Approximate values from a learned model for known or invented materials (not calculations).

When In0.4375Ga0.5625Sb/In0.25Al0.75As0.25Sb0.75 on GaSb(001) is calculated with ML-HSE06 + SOC (remark: this method failed a lab check), the hole barrier from the first layer into the second is 0.57 eV.
We ran ML-HSE06 + SOC on the interface of InGaP (75% In) with InAsP (75% P), (001) orientation, at the in-plane lattice constant of GaAs (remark: this method failed a lab check) and found that its hole barrier from the first layer into the second is -0.27 eV.
When the interface of GaN with InAlN (6.25% In), (0001) orientation, at the in-plane lattice constant of In0.1875Al0.8125N is calculated with ML-HSE06 + SOC (remark: this method failed a lab check), the hole barrier from the first layer into the second is 0.56 eV.
When the interface of HgMgSe (31.25% Hg) with Al0.6875Ga0.3125As0.5625Sb0.4375, (001) orientation, at the in-plane lattice constant of In0.625Al0.375As is calculated with ML-HSE06 + SOC (remark: this method failed a lab check), the hole barrier from the first layer into the second is -1.22 eV.
When the interface of InGaAs (68.75% In) with In0.0625Al0.875Ga0.0625As, (110) orientation, at the in-plane lattice constant of InP is calculated with ML-HSE06 + SOC (remark: this method failed a lab check), the hole barrier from the first layer into the second is 0.41 eV.
When the interface of GaAsP (81.25% P) with GaAsP (87.5% P), (110) orientation, at the in-plane lattice constant of Al0.125Ga0.875P is calculated with ML-HSE06 + SOC (remark: this method failed a lab check), the hole barrier from the first layer into the second is 0.06 eV.
We ran ML-HSE06 + SOC on the interface of InAlP (75% In) with In0.375Al0.625As0.75P0.25, (110) orientation, at the in-plane lattice constant of Al0.9375Ga0.0625As (remark: this method failed a lab check) and found that its hole barrier from the first layer into the second is -0.19 eV.
When the interface of AlGaSb (56.25% Al) with AlAs, (001) orientation, at the in-plane lattice constant of GaSb is calculated with ML-HSE06 + SOC (remark: this method failed a lab check), the hole barrier from the first layer into the second is 0.60 eV.